1. KGaGeSe4 (I4/mmm), Ge migration by the vacancy mechanism, charge: 1, path: the easiest: ML-r²SCAN on a learned potential's paths migration energy barrier 1.06 eV
2. a-Al17Ge10S73 (at.%): an ML model of a learned potential volumetric mass density 2.19 g cm⁻³